Calculated results with some random noise added

With approximate HSE06, we obtain for a Si–vacancy defect pair (Si_Y–V_O) in cubic Y2O3 a pairing energy (positive = bound) for (Si_Y–V_O)^2+ from Si_Y^1+ + V_O^1+ of 0.45 eV.
Calculations on a La–O defect pair (La_Al–O_i) in alpha-Al2O3 with approximate HSE06 yield a pairing energy (positive = bound) for (La_Al–O_i)^1+ from La_Al^0 + O_i^1+ of 0.91 eV.